formula & symmetry & system & functional & remark & result \\
\hline
amorphous AlPO4 on AlGaAs2 & - & - & ML-r2SCAN with hybrid band edges & a learned potential made the glass; this method failed a lab check & electron barrier 2.78 eV \\
zirconium silicate & No. 88 & (001) facet, from the bulk band edges & ML-r²SCAN & - & ionization potential 7.93 eV \\
Ca$_{2}$N/1L-BiOBr junction & - & - & ML-r2SCAN+rVV10 with HSE06 band edges & this method failed a lab check & electron barrier -0.67 eV \\
Ba2CaO3 & Immm & (103) surface, from the bulk band edges & ML-HSE & - & ionization potential 3.86 eV \\
MgZnInGaAs2Se2 & P3m1 & - & ML-r2SCAN and r2SCAN+rVV10 & - & electronic permittivity 8.1 \\
C13H15NSe5S & P-1 & - & ML-r2SCAN+rVV10 & - & hole mass 5.0 m_e \\
amorphous Si87Sr13 oxynitride with 55% N & - & - & ML-r²SCAN & a learned potential made the glass & static dielectric constant 7.9 \\
CdZn$_{32}$Be$_{7}$S$_{40}$ & No. 119 & - & ML-HSEsol & - & static dielectric constant 8.2 \\
non-crystalline Si$_{0.1}$Sb$_{0.12}$Se$_{0.62}$S$_{0.16}$ & - & - & an ML model of a learned potential & - & density 3.87 g/cm³ \\
Ir$_{4}$BaGe$_{4}$ & No. 87 & (110) facet & ML-r²SCAN & - & surface energy 0.99 J/m2 \\
GaAs (100) contacted by Sc$_{3}$In & - & - & ML-r²SCAN & - & interface energy -1.63 J/m² \\
ErBiF6 & Fm-3m & (331) surface, from the bulk band edges & ML-r²SCAN & 4f levels left out & ionization potential 8.38 eV \\
Fr4Ca5AlH17 & C2 & - & ML-r²SCAN & - & hole mass 2.22 m_e \\
RuAl (110)/RhSi (001) interface & - & - & ML-r2SCAN+rVV10 & this method failed a lab check & work of separation 3.69 J/m² \\
C$_{10}$H$_{14}$N$_{2}$O$_{6}$ & No. 5 & - & ML-GGA-PBEsol & - & electronic permittivity 2.71 \\
non-crystalline HfAlO$_{x}$N$_{y}$ (Hf:Al = 84:16, O:N = 50:50) & - & - & ML-r2SCAN+rVV10 & a learned potential made the glass & density 9.30 g/cm³ \\
Ti6RhBi2 & P-62m & - & ML-r²SCAN & - & formation energy -0.32 eV/atom \\
GaSb/Ga$_{0.75}$Al$_{0.25}$P$_{0.375}$Sb$_{0.625}$ interface (substrate: CdSe$_{0.6875}$Te$_{0.3125}$(110)) & - & - & ML-HSE06 + SOC & this method failed a lab check & hole barrier from the first layer into the second 0.21 eV \\
non-crystalline Pb$_{0.63}$B$_{0.14}$W$_{0.13}$La$_{0.1}$O$_{1.38}$ & - & - & ML-r2SCAN+rVV10 & a learned potential made the glass & density 7.46 g/cm³ \\
VPaSr$_{4}$F$_{22}$ & No. 2 & - & ML-r2SCAN and PBEsol+U & - & static dielectric constant 9.6 \\
IrNiYSi$_{2}$ & No. 119 & - & ML-r²SCAN & - & predicted band gap 0.00 eV \\
CoPt (001) [P4/mmm] on top of AuI (001) [P4$_{2}$/ncm] & - & - & ML-r2SCAN+rVV10 with HSE06 band edges & this method failed a lab check & electron barrier 1.60 eV \\
Ca3Ir on amorphous Al2O3 & - & - & ML-r²SCAN & a learned potential made the glass; this method failed a lab check & effective work function 3.29 eV \\
Nd$_{12}$WSc$_{8}$O$_{3}$ & No. 164 & (01$\bar{1}$8) facet & ML-r²SCAN & - & work function 2.97 eV \\